compound & symmetry & system & theory & remark & result \\
\hline
Tl3TaS2 & R3m & - & ML-HSE06 & - & predicted band gap 0.00 eV \\
non-crystalline hafnium aluminum magnesium oxynitride (Hf$_{0.82}$Al$_{0.1}$Mg$_{0.08}$O$_{1.075}$N$_{0.53}$) & - & - & ML-r2SCAN+rVV10 & a learned potential made the glass & density 9.04 g/cm³ \\
MoO3 & P21/c & (001) surface & ML-r2SCAN & - & adsorption energy of H by r2SCAN -0.78 eV \\
hexagonal Rb$_2$Mn$_3$V$_2$O$_8$(SeO$_3$) & P6$_3$/m & - & ML-r2SCAN+U & - & hole mass 7.1 m_e \\
tetragonal NiSn$_2$ & P4/mbm & (203) face & ML-r2SCAN & - & surface energy 0.65 J/m2 \\
trigonal SrMg$_3$Te$_4$ & P3m1 & - & ML-HSE06+D3 & - & electronic permittivity 5.19 \\
orthorhombic Cd$_2$AlO$_2$N & Cmc2$_1$ & (110) face, from the bulk band edges & ML-r2SCAN & - & ionization potential 5.54 eV \\
a-Ge$_{0.8}$Ta$_{0.2}$O$_{2.1}$/SiGe heterojunction & - & - & ML-r2SCAN with hybrid band edges & a learned potential made the glass; this method failed a lab check & electron barrier 1.11 eV \\